Estimated by a model fitted to DFT

| formula | theory | work of separation [J/m2] |
|---|---|---|
| ZrMo2(100) [Fd-3m] deposited on AuZn(111) [Pm-3m] | ML-estimated r2SCAN+rVV10 | 3.72 |